1. hexagonal Nb6As3Se3N2 [P63/mmc, hexagonal]: ML-DFT-r2SCAN average imaginary part of the interband relative permittivity (800–2500 nm) 28
2. cubic Zr3Be6Cu6Si2 [Fm-3m, cubic]: ML-DFT-r2SCAN average imaginary part of the interband relative permittivity (800–2500 nm) 38
3. orthorhombic Ni8Ga2S [Immm, orthorhombic]: ML-DFT-r2SCAN average imaginary part of the interband relative permittivity (800–2500 nm) 50
4. orthorhombic TaRhTe5 [Cmcm, orthorhombic]: ML-r²SCAN+rVV10 average imaginary part of the interband relative permittivity (800–2500 nm) 20
5. tetragonal Zn2Ge [I4/mmm, tetragonal]: ML-DFT-r2SCAN average imaginary part of the interband relative permittivity (800–2500 nm) 25
6. tetragonal ordered Ba0.5Sr0.5NiGe [P4mm, tetragonal]: ML-DFT-r2SCAN average imaginary part of the interband relative permittivity (800–2500 nm) 22
7. MgHf6Zn5 [Cmmm]: ML-DFT-r2SCAN average imaginary part of the interband relative permittivity (800–2500 nm) 32
8. hexagonal Sr8Si5Bi5N6 [P-6m2, hexagonal]: ML-DFT-r2SCAN average imaginary part of the interband relative permittivity (800–2500 nm) 3